Surrogate-model predictions

At the ML-HSE06 level, a Be_Al substitution next to N at an O site in θ-Al2O3 (remark: shallow levels aren't counted) shows an energy of the +2/+1 transition above the valence band top of 1.53 eV. According to ML-predicted HSE06, a Fe atom occupying a Zn site beside substitutional Cu on the Zn sublattice in wurtzite ZnO (remark: shallow levels aren't counted) has a thermodynamic charge transition level (+1/0) from the valence band of 1.79 eV.